Machine-learning estimates, not calculations

| crystal | functional | remark | work of separation [J/m²] |
|---|---|---|---|
| tetragonal Pd₄Se (001) on top of cubic BeSe (100) | ML-estimated r2SCAN+rVV10 | this method failed a lab check: work of separation | 2.14 |